Surrogate-model predictions

compound & symmetry & case & theory & remark & result \\
\hline
θ-Al2O3 & - & +3 state of interstitial Mn & ML-HSE06 & - & activation energy for migration 0.89 eV \\
HfO2 & Pca21 & Mn_Hf-F_i complex & ML-HSE06 & shallow levels aren't counted & +2/+1 ionization level above the VBM 0.56 eV \\
rutile GeO2 & - & C(i) carrying total charge +4 & ML-predicted r2SCAN & - & energy barrier for diffusion (excluding formation) 1.29 eV \\
4H-SiC & No. 186 & complex of a Ti dopant on a Si site and a vanadium dopant on a Si site & ML-predicted HSE & - & binding energy (positive if they attract) (Ti_Si(0) + vanadium_Si(0) → Ti_Si–vanadium_Si(0)) 0.21 eV \\